Task: estimate the ML-r²SCAN+U and HSE06 result for HfFeGeBiO₆ (space group P1, #1).
Answer: maximum piezoelectric strain constant in shear 63 pC/N

Task: estimate the ML-r²SCAN+rVV10 and r²SCAN result for PdAcBaAs (space group F4̄3m, #216).
Answer: maximum piezoelectric strain constant in shear 7.9 pC/N